Within ML-DFT (r2SCAN), the intermetallic Ag₈In₂Al (0 0 1) surface [No. 12] is found to have an E_vac − EF of 4.32 eV.
Within ML-r2SCAN+rVV10, SnKICl₂ [No. 31] (remark: without LO-TO splitting) is found to have a highest-frequency Γ mode without LO–TO splitting of 217 cm⁻¹.